# ML estimates for possibly hypothetical materials (not first-principles results)

## rhombohedral Sb (0001) on an orthorhombic GdScO3 (110) substrate
ML-r2SCAN+rVV10 with HSE06 band edges results
remark: this method failed a lab check; 4f levels left out
electron injection barrier: 3.42 eV

## crystalline TaWN2 deposited on a-ZrO2
ML-r²SCAN results
remark: a learned potential made the glass
rigid work of separation: 1.37 J m⁻²

## CaRaS2 (Pnma, No. 62)
ML-HSE06 results
predicted band gap: 3.25 eV

## RuS2 (ruthenium disulfide) (Pa-3, No. 205)
ML-r²SCAN results
shear modulus G: 130 GPa

## ZnCdSe (Zn content 37.5%)–MgSe heterointerface on GaP0.375Sb0.625(001)
ML-HSE06 + SOC results
remark: this method failed a lab check
conduction-band edge of MgSe above that of Zn0.375Cd0.625Se: 1.04 eV

## In0.375Ga0.625As0.875Sb0.125–HgMgSe (Hg content 37.5%) heterointerface on InP(110)
ML-HSE06 + SOC results
remark: this method failed a lab check
valence-band edge of In0.375Ga0.625As0.875Sb0.125 above that of Hg0.375Mg0.625Se: 1.09 eV

## Ir4Cu2Al5Mn4Zr5 (Fmmm, No. 69)
ML-r²SCAN results
shear modulus G: 76 GPa

## Nb2Mg4O9 (P-3m1, No. 164)
ML-HSE06 results
ion-clamped dielectric constant: 3.65

## MnCu3KS4 (P-1, No. 2), neutral vacant Cu site, under copper-rich conditions
ML-r²SCAN results
defect formation energy: 0.71 eV

## amorphous Al59Be41 oxide
an ML model of a learned potential results
specific mass: 2.92 g/cm3

## Ni3Si/Ga2AsSb (001) Schottky contact
ML-r2SCAN with HSE06 band edges results
remark: this method failed a lab check
electron injection barrier: 0.17 eV

## La0.5Bi0.5Al0.75Sc0.25O3–SrZrO3 heterointerface on SrTiO3(001)
an ML model of a dielectric-dependent hybrid + SOC results
remark: this method failed a lab check
conduction-band edge of SrZrO3 above that of La0.5Bi0.5Al0.75Sc0.25O3: 0.98 eV